These calculated values have been blurred a little, so none is exact.

Question: For tungsten containing dissolved cadmium at 550 kelvin, what is the free energy of segregation to grain boundaries in approximate r²SCAN? Answer: about -1.26 eV.
System: Al_Si in the film at the a-Ti$_{0.62}$Si$_{0.38}$/Si interface (sample 1, site 12, neighbors: 8 Ti, 1 Si); functional: approximate r2SCAN (VASP, relaxed); shift of the electron barrier: about 0.07 eV.
Our approximate HSE06 estimate of the metastable transition level below conduction band (+5/+4) for a substitutional molybdenum impurity at the indium site next to a substitutional nitrogen impurity at the oxygen site in cubic In$_{2}$O$_{3}$ (remark: the host may rearrange around Mo_In–N_O(+4)) is about 2.4 eV.
Turning to nitrogen occupying the germanium site at the interface of GaAs grown on (001)-oriented germanium (1.55×10¹⁴ per cm²), the approximate r²SCAN energy relative to the main interface site (in place of Ge, in the interior of Ge) amounts to about 0.4 eV.
Modelling a MoTeSe/Mo$_{0.5}$W$_{0.5}$Te$_{2}$ heterobilayer with approximate r2SCAN+rVV10 with HSE06 band edges, one finds that the electron barrier from the lower sheet into the upper is about 0.5 eV.
Evaluating the conduction offset (film less substrate) for P-4m2 CdZnTe2(001) [zincblende (100)] on Fd-3m Ge(100) with approximate r2SCAN+rVV10 with HSE06 band edges gives 0.3 eV.
For the binding energy (positive if they attract) (between neutral defects) of Si on Hf's site next to interstitial H in HfO2 (Pca21), approximate HSE06 yields 1.52 eV.
In the case of Ta migration by the vacancy mechanism in Cu (Fm-3m, fcc, on Cu's site, paired with a vacancy of Cu), the solute-vacancy binding energy (positive if they attract) from approximate r²SCAN is 0.12 eV.
With exchange and correlation described by approximate HSE06, the binding energy (positive if they attract) (between neutral defects) for a molybdenum–sulfur divacancy in 2H-MoS$_{2}$ is about 2.3 eV.
Approximate r²SCAN segregation energy (from the interior of AlAs) for boron substituted for aluminum or gallium at the interface between AlAs and the GaAs(001) substrate (0.78×10¹⁴ per cm²): -0.2 eV.
We consider a substitutional yttrium impurity at the titanium site next to a substitutional yttrium impurity at the titanium site in anatase TiO$_{2}$, for which the approximate HSE06 transition level below conduction band (-1/-2) is about 2.82 eV.
The migration barrier (along [0 1 0]) that approximate r²SCAN assigns to interstitial chlorine (Cl$_{i}$) diffusion in gallium oxide (Ga$_{2}$O$_{3}$) (C2/m, no. 12, β-phase, q = +1) is 0.33 eV.
What does approximate LDA (Quantum ESPRESSO, on a learned potential's structure, mesh ang: 32) give for the segregation energy per defect of a Σ = 11 (113) grain boundary in copper modeled in a 2-fold cell with an interstitial carbon impurity at site 1? -1.0 eV.
With the approximate HSE06 functional, the binding energy (positive if they attract) (between neutral defects) for a substitutional iron impurity at the gallium site next to beryllium at an interstitial site in hexagonal GaN works out to 2.34 eV.
Estimated hole barrier from the lower sheet into the upper for ZrSe3 on In2Se3-tet (remark: this method failed a lab check: barrier for holes) (approximate r2SCAN+rVV10 with HSE06 band edges): 0.41 eV.
Property: binding energy (positive if they attract) (Al_Mg(+1) + Ga_Mg(-1) → Al_Mg–Ga_Mg(0)); system: a substitutional aluminum impurity at the magnesium site next to a substitutional gallium impurity at the magnesium site in B1 MgO; approximate HSE06 value: about 0.2 eV.
Approximate r2SCAN with HSE06 band edges predicts the electron barrier for an α-FeSi$_{2}$/H-terminated diamond(001) Schottky junction (remark: this method failed its lab check) to be 3.1 eV.
For the transition level above valence band (0/-3) for a vacant indium site in bixbyite In$_{2}$O$_{3}$ (Ia-3, no. 206), the approximate PBE0 value is 2.40 eV.
